These calculated values have been blurred a little, so none is exact.

For the E_b for neutral pair from neutral constituents (energy released on pairing) for the In_Sn–K_Sn center in α-SnO (P4/nmm), the approximate HSE06 value is about 0.0 eV.
The entry for P on Si's site next to a vacancy of O in ZrSiO4 (I41/amd) records the approximate HSE06 E_b for neutral pair from neutral constituents (energy released on pairing) as 1.47 eV.
This section concerns Be on Al's site next to Be on Al's site in wurtzite AlN (P63mc), whose E_b for neutral pair from neutral constituents (energy released on pairing) in approximate HSE06 is about 0.15 eV.
Our approximate HSE06 estimate of the E_b for neutral pair from neutral constituents (energy released on pairing) for the F_C–F_i center in 4H-SiC is about 5.47 eV.
Density functional theory with approximate HSE06 puts the E_b for neutral pair from neutral constituents (energy released on pairing) for the F_O–Sc_Zr center in monoclinic ZrO2 at 5.3 eV.
Next is the Cl_C–H_i center in 4H-SiC, where approximate HSE06 puts the E_b for neutral pair from neutral constituents (energy released on pairing) at 2.65 eV.
